Estimates from a network trained on simulations for real and hypothetical materials (not first-principles results).

ML-r2SCAN run on InNiMg2Ba in No. 123 finished: current spin polarization = 32 %
ML-r2SCAN+rVV10 with HSE06 band edges run on GaSe in No. 187, N at the Se position (remark: further charges may be stable) finished: Ec − ε(1−/0) = 1.7 eV
ML-r2SCAN+U run on UTlCs2Cl6 in No. 225 finished: longitudinal sound velocity = 2.8 km/s
ML-r2SCAN+U run on CoHfF6 in P6322 finished: phonon zero-point energy EZP = 51 meV per atom
ML-r2SCAN run on ScCaHf2 in P4mm finished: Young's modulus E = 78 GPa
ML-r2SCAN run on Pt3IrCu4 in No. 25 finished: S-wave velocity VS = 2.1 km/s
ML-r2SCAN run on PuSrTeO6 in No. 163 finished: Fröhlich coupling constant α for holes = 7
ML-r2SCAN run on Cr6Al9Ta6Dy4Sr3O42 in No. 1 finished: Young's modulus E = 259 GPa